Calculated results with some random noise added

formula, symmetry, case, method, remark, result
α-Al2O3, R-3c, Si on Al's site next to Ti on Al's site, approximate HSE06, -, transition level above valence band (-3/-4) 8.06 eV
diamond-cubic carbon, -, "interstitial Zn (Zn_i) diffusion, q = +2", approximate r2SCAN, -, migration barrier (in all three dimensions) 0.74 eV
hafnium(IV) silicate (HfSiO4), I4_1/amd, complex of Al replacing Si and Y replacing Hf, approximate HSE06, the host may rearrange around Al_Si–Y_Hf(+1), transition level above valence band (+1/-1) 0.15 eV
monoclinic hafnium(IV) oxide, -, complex of N replacing O and Sn replacing Hf, approximate HSE06, the host may rearrange around N_O–Sn_Hf(+5), transition level above valence band (+5/+4) 0.88 eV
bixbyite diindium trioxide, -, Be replacing In, approximate HSE06, the host may rearrange around Be_In(+1), transition level below conduction band (+1/0) 1.58 eV
orthorhombic disilicon dinitride oxide, -, "interstitial K (K_i) diffusion, q = +1", approximate r2SCAN, -, migration barrier (along [0 0 1]) 1.08 eV
wurtzite gallium mononitride, -, complex of Fe replacing Ga and In replacing Ga, approximate HSE06, -, transition level above valence band (0/-1) 2.46 eV
c-elemental silicon, -, complex of Al on a lattice site and Sn on a lattice site, approximate HSE06, Al_Si–Sn_Si(0) may not be converged, binding energy (positive if they attract) (between neutral defects) 0.65 eV
wurtzite ZnO, P63mc, F on O's site next to Na on Zn's site, approximate HSE06, a level of Na_Zn may be missing, binding energy (positive if they attract) (Fermi level at the conduction band's bottom) 0.79 eV
alpha-quartz SiO2, P3221, Ga on Si's site next to Zr on Si's site, approximate HSE06, -, binding energy (positive if they attract) (between neutral defects) 0.06 eV
indium gallium zinc oxide (InGaZnO4), P2/m, "complex of Mg replacing Zn and interstitial O, compositionally ordered alloy", approximate HSE06, -, binding energy (positive if they attract) (Mg_Zn(0) + O_i(+1) → Mg_Zn–O_i(+1)) -0.18 eV
anatase (titanium(IV) oxide), -, complex of Mg replacing Ti and an O-site vacancy, approximate HSE06, Mg_Ti–v_O(+2) is lower with its parts further apart; the host may rearrange around Mg_Ti–v_O(+2), binding energy (positive if they attract) (Mg_Ti(0) + v_O(+2) → Mg_Ti–v_O(+2)) -0.03 eV
ordered Hf0.5Zr0.5O2, Pc, "complex of Ta replacing Hf and Y replacing Zr, compositionally ordered alloy", approximate HSE06, -, transition level above valence band (0/-1) 5.29 eV
4H-SiC, P63mc, B on C's site next to Cl on C's site, approximate HSE06, -, binding energy (positive if they attract) (B_C(-1) + Cl_C(+2) → B_C–Cl_C(+1)) 1.25 eV
monoclinic zirconium(IV) oxide, -, complex of Ta replacing Zr and an O-site vacancy, approximate HSE06, -, binding energy (positive if they attract) (Ta_Zr(0) + v_O(-1) + 2 e⁻ → Ta_Zr–v_O(-3)) 0.57 eV
rutile germanium(IV) oxide, P4_2/mnm, complex of an O-site vacancy and the H interstitial, approximate HSE06, -, binding energy (positive if they attract) (v_O(+2) + H_i(+1) → v_O–H_i(+3)) -0.65 eV